Rough figures, taken from calculations and perturbed at random

crystal; symmetry; system; functional; remark; result
LaAlO3; -; Fe_int(+3), rhombohedral, unpaired electrons: 3; approximate r2SCAN; -; migration barrier (along [1 2 -1]) 2.5 eV
BeO; P63mc; mobile interstitial Ni in charge state +2, wurtzite, unpaired electrons: 2; approximate r2SCAN; -; migration barrier (within the (0 0 1) plane) 1.34 eV
Sc2O3; Ia-3; He in interstitial configuration with charge 0, bixbyite; approximate r2SCAN; -; migration barrier (in all three dimensions) 1 eV
BAs; F-43m; Br interstitial in charge state -1, zinc-blende; approximate r2SCAN; -; rate-limiting migration barrier (in all three dimensions) 0.65 eV
GaP; -; interstitial vanadium diffusion, q=0, unpaired electrons: 5; approximate DFT-r2SCAN; -; ΔE_m for 3D migration 0.76 eV
YF3; Pnma; Zn interstitial carrying total charge 0, orthorhombic; approximate HSE06; -; long-range migration barrier (along [0 1 0]) 0.46 eV
HfO2; P21/c; interstitial potassium diffusion, monoclinic, charge +1; approximate r2SCAN; -; migration energy (along [0 1 0]) 2.24 eV
Cu2O; -; Ga interstitial with charge +1, cuprite; approximate r2SCAN; -; energy barrier for diffusion (excluding formation) (in all three dimensions) 0.56 eV
ZnSe; F-43m; Sn(i), q = 0, zinc-blende; approximate r2SCAN; -; diffusion barrier (in all three dimensions) 0.72 eV
TiO2; P42/mnm; La migration by the vacancy mechanism, rutile, on Ti's site, paired with a vacancy of Ti, charge -5; approximate r2SCAN; The guest and the vacancy have formal charges of one sign, so they may repel, and be kept together only by the definition; rate-limiting migration barrier (in all three dimensions) 2.5 eV
AlN; P63mc; interstitial Si diffusion, wurtzite, charge +4; approximate r2SCAN; r2SCAN's barrier changed by +0.40 eV from the smaller supercell to the larger, so it may not be converged in the cell's size; migration energy (within the (0 0 1) plane) 2.64 eV
bixbyite Y2O3; -; F_O–V_O complex [+1]; approximate HSE06; -; kinetic barrier to long-range diffusion (in all three dimensions) 2.25 eV
AlAs; F-43m; Fe_Al + V_Al complex with charge -3, zinc-blende, unpaired electrons: 5; approximate r2SCAN; -; long-range migration barrier (in all three dimensions) 1.29 eV
Al2O3; -; +1 state of the Cu interstitial, θ-phase; approximate r2SCAN; -; long-range migration barrier (along [0 1 0]) 0.09 eV
WS2; P63/mmc; interstitial Pd diffusion, bulk 2H, charge 0; approximate r2SCAN; -; kinetic barrier to long-range diffusion (within the (0 0 1) plane) 0.73 eV